Estimates, from a fitted model

# ML-estimated bulk modulus [GPa]
Ba15NiS12Se9Ta2 | 41
Eu-Ti-Fe compound EuTi9Fe2 | 100
BaCd(CO3)2 | 68
SrCdNF | 80
RbCu0.97Ba0.03O2 (rubidium copper barium oxide) | 34
Gd4Dy2Sn2O13 | 160
Ni4Sb4.5Sn7.5 | 80
CoAs4 (cobalt arsenide) (space group C2/c) | 110
FeMnO3 (iron manganese oxide) (space group R-3) | 180
Fe0.4Mg1.6SiO4 | 140
Ta0.7W0.3B | 320
diholmium tritelluride | 44
Sr2N0.5O0.5 | 41
BiIO2 | 64
K2GeSe3 | 16
Zn3I2O8 | 45
KCr4InO8 | 160
Gd8Al2O15 | 140
LuZr8Ti4 (space group I4/mmm) | 90
Bi1.94Tl0.06Te1.75Se1.19 | 40
ZrGaS | 120
Pt4Sb6.16Sn5.84 | 100
In2Hg0.99Cd0.01S4 (indium mercury cadmium sulfide) | 75
Ti3Cd2Si4 (titanium cadmium silicide) | 110